# Output of a DFT surrogate for real and hypothetical materials

With ML-r2SCAN shifted to the HSE06 gap, we obtain for RbNa2CrH6 in Pnnm an ideal solar cell efficiency η (thickness L = 0.5 μm, direct absorption) of 0.1 %.
Calculations on KCu(CO3)(OH) in P63/m with ML-r2SCAN+rVV10 yield a zero-point energy of 118 meV per atom.
Calculations on Y4Sn4IrPd4Pt7 in P4/mmm with ML-r²SCAN yield a total DOS at the Fermi energy calculated with SOC of 0.422 per eV per atom.
Calculations on C2H5N4Br in P21 with ML-r2SCAN+rVV10 yield an energy offset between the first and second valence bands of 0.001 eV.
Calculations on BaCoB4 in I4/mmm with ML-r²SCAN yield a reflectivity for light of wavelength 633 nm of 46.5 %.
Calculations on TaCuP2 in Pnma with ML-r²SCAN yield a volume-specific absorption cross-section σ_abs/V of a small sphere in H₂O (700–1350 nm) of 4.92 μm²/μm³.
With ML-r2SCAN with spin–orbit coupling, we obtain for AgBiS in Pnma a conduction band spin splitting parameter αc of 0.0000 eV Å.
With ML-r²SCAN, we obtain for Ag2TcBr6 in P-31m a V/N of 28.1 Å^3/atom.
Calculations on BaSrAl2Ga2 in Im-3 with ML-r²SCAN yield a reflectivity for light of wavelength 633 nm of 45.5 %.
With ML-r2SCAN+rVV10, we obtain for Al(001)/V-terminated VB2(0001) a separation between the metal and substrate slabs of 2.02 Å.
With ML-r2SCAN+rVV10 shifted to the HSE06 gap, we obtain for O23H19P3S2 in C2 an estimated absorption threshold measured from the band-gap energy of 0.997 eV.
Calculations on CaScMg4 in F-43m with ML-r²SCAN yield an unscreened Drude plasma energy of 4.20 eV.